These calculated values have been blurred a little, so none is exact.

Property: interface segregation energy with respect to a bulk-like site in In0.5Al0.5As; system: Bi in place of As or P at the interface of In0.5Al0.5As on InP(001) (1.43×10¹⁴ per cm²); approximate DFT-r2SCAN value: -0.1 eV.
For the dopant segregation energy (interface minus Si bulk) for Sb_Ge or Sb_Si at the interface between Si and the Si0.75Ge0.25(001) substrate (0.83×10¹⁴ per cm²) (remark: the alloy is an ordered stand-in), the approximate DFT-r2SCAN value is 0.1 eV.
For reference, the approximate DFT-r2SCAN dopant segregation energy (interface minus Si bulk) for H as an interstitial at the interface of Ge on Si(001) (1.69×10¹⁴ per cm²) is 0.0 eV.
For a system consisting of a substitutional Si impurity (Ga or In site) at the In0.5Ga0.5As/InP(001) interface (1.43×10¹⁴ per cm²) (remark: another sort of site lies lower), the approximate DFT-HSE06 interface segregation energy with respect to a bulk-like site in In0.5Ga0.5As is 0.00 eV.
[approximate DFT-HSE06] The interface segregation energy with respect to a bulk-like site in GaN for B in place of Al or Ga at the interface of AlN on GaN(0001) (2.85×10¹⁴ per cm²) is about 0.0 eV.
For the Li interstitial at the interface between Ge and the Si(110) substrate (1.59×10¹⁴ per cm²), the dopant segregation energy (interface minus Si bulk) expected from approximate DFT-HSE06 is -0.11 eV.
At the approximate DFT-HSE06 level, the dopant segregation energy (interface minus Si bulk) for B_Ge or B_Si at the Si0.75Ge0.25/Si(001) interface (1.69×10¹⁴ per cm²) (remark: the alloy is an ordered stand-in) is about 0.0 eV.
With exchange and correlation described by approximate DFT-r2SCAN, the dopant segregation energy (interface minus Si bulk) for the Li interstitial at the interface between Si0.5Ge0.5 and the Si(001) substrate (1.69×10¹⁴ per cm²) (remark: the alloy is an ordered stand-in) is about -0.05 eV.
System: Ga_Ge or Ga_Si at the Si0.5Ge0.5/Si(110) interface (0.6×10¹⁴ per cm²) (remark: the alloy is an ordered stand-in); functional: approximate DFT-r2SCAN; interface segregation energy with respect to a bulk-like site in Si0.5Ge0.5: 0.1 eV.
Next is P_Ge or P_Si at the Si0.5Ge0.5/Si(111) interface (1.95×10¹⁴ per cm²) (remark: the alloy is an ordered stand-in), where approximate DFT-HSE06 puts the dopant segregation energy (interface minus Si bulk) at 0.0 eV.
The approximate DFT-HSE06 value of the interface segregation energy with respect to a bulk-like site in GaAs for the AlAs/GaAs(001) heterojunction with an interfacial Te_As defect (1.56×10¹⁴ per cm²) is about 0.01 eV.
For Se in place of As at the interface of In0.5Al0.5As on In0.5Ga0.5As(001) (0.72×10¹⁴ per cm²), the interface segregation energy with respect to a bulk-like site in In0.5Al0.5As at the approximate DFT-r2SCAN level of theory is -0.1 eV.
We report the approximate DFT-r2SCAN interface segregation energy with respect to a bulk-like site in GaAs for a substitutional Zn impurity (Al or Ga site) at the Al0.25Ga0.75As/GaAs(001) interface (0.78×10¹⁴ per cm²) as about 0.0 eV.
